P63/mmc Ti2GaN(0001) on C2/c Ba2ZnO3(001) / ML-r²SCAN+rVV10 with HSE06 band edges (remark: this method failed a lab check) / electron injection barrier 0.8 eV
amorphous Sb9Te91 / ML-r²SCAN+D3 (remark: a learned potential made the glass) / estimated band gap excluding tail states 0.9 eV